# Machine-learning estimates for possibly hypothetical materials (not calculations)

- CoO(100) [Fm-3m]/ThCl4(101) [I41/amd] heterointerface: ML-r2SCAN+rVV10 with HSE06 band edges conduction band offset ΔEc (positive if lower in ThCl4) 1.43 eV
- Ca1 Ge2 In2 Pt7 (C2/m): ML-r2SCAN Im ε_inter at ħω = 1 eV 36.2
- Li7Pt2Ni2 (I4/mmm): ML-r2SCAN net spin moment 0.001 μB per atom
- C2 Mg1 N1 Y4 (P-6m2): ML-r2SCAN percentage of solar radiation absorbed by an opaque slab 58.7 %
- Ag2 Au3 Pd3 (Pmmm): ML-r2SCAN CIELAB lightness 79.9
- Cu1 Ra1 Sr1 Te3 (Cmcm): ML-r2SCAN+rVV10 bulk resistivity times mean free path along the axis where the product is largest 85 ×10⁻¹⁶ Ω m²
- Fm-3m PtSn2(111) on Fm-3m Al(100): ML-r2SCAN+rVV10 contact potential -0.04 eV
- Ba10 Mg5 Sr3 Zn8 (P4mm): ML-r2SCAN Im ε_inter at ħω = 1.25 eV 22.5
- Ba2 Pt1 Rh1 Zn6 (Fm-3m): ML-r2SCAN reflectance at a wavelength of 650 nm 33.5 %
- Br1 Cd1 Ge1 I3 Mg3 (F222): ML-r2SCAN+rVV10 phonon free energy Fph(1000 K) -497 meV/atom
- Ba2Sc2O5 (Cmce): ML-r2SCAN max. phononic bandgap width 8 1/cm
- Al2 Cr1 Rh3 (Pm-3m): ML-r2SCAN (remark: probably metallic, and in good metals electrons carry most of the heat) κph,min 1.25 W m-1 K-1
- Cr1 Os1 P1 (P-62m): ML-r2SCAN spectral width of the hyperbolic regime 0.000 eV
- As2 Co7 Ga1 (Immm): ML-r2SCAN A^U 0.93
- LaGaZn (Pnma): ML-r2SCAN N(EF) including spin-orbit coupling 0.293 per eV per atom
- Pb15ZrO17 (Pmm2): ML-r2SCAN+rVV10 and r2SCAN highest longitudinal piezoelectric constant e 0.28 C m⁻²
- CaCuS4O10 (C2): ML-r2SCAN+rVV10 and HSE06 electronic polarizability volume 21.1 Å³ per formula unit
- SrPd5In7 (Imm2): ML-r2SCAN estimated energy gap including spin-orbit interaction 0.00 eV
- germanium(IV) oxide (Pbcn), F_O center, Δμ at the growth limit of lowest defect ΔHf: ML-r2SCAN with HSE06 band edges (remark: further charges may be stable) defect formation energy at the valence band maximum (q = -1) 6.18 eV
- Au6 Mg1 Sn1 (P4/mmm): ML-r2SCAN compressional wave velocity 3.02 km s⁻¹
- F1 In1 O4 Te1 (C2/m): ML-r2SCAN shifted to the HSE06 gap E_onset (direct absorption, α = 1/μm) 4.17 eV
- C10H8Br2HgN2O2 (C2/c): ML-HSE06 estimated min. direct gap (incl. SOC) 3.64 eV
- C24 Ca11 Zr1 (C2/m): ML-r2SCANh estimated energy gap including spin-orbit interaction 1.01 eV
- litharge-type SnO(001)–Pt3Sn(111) interface: ML-r2SCAN+rVV10 interface distance d_int 2.33 angstrom